Rough figures, taken from calculations and perturbed at random.

This section concerns N in Pt at 800 K, whose Gibbs energy of GB segregation in approximate r2SCAN is about -0.4 eV.
If approximate HSE06 is used for the Mg-Ti pair (Mg_Si–Ti_Si) in beta-Si3N4 (remark: the host may rearrange around Mg_Si–Ti_Si(+1)), the resulting complex binding energy (isolated defects minus complex) for Mg_Si^× + Ti_Si^× + h⁺ → (Mg_Si–Ti_Si)^• is 1.0 eV.
The approximate HSE06 value of the migration barrier in all three dimensions for migration of the Pd interstitial in anatase TiO2 (+2 charge state) is 1.55 eV.
In approximate r2SCAN, the segregation energy normalised per defect associated with the Mo Σ9(114) GB with two C interstitials (sites 1 and 3) and one Mo vacancy at the large-volume site (2× supercell) is about -1.73 eV.
For the band offset VBM(first layer) − VBM(second layer) of Al0.625Ga0.375As/Ge on GaAs(110), approximate HSE06+SOC yields about -0.89 eV.
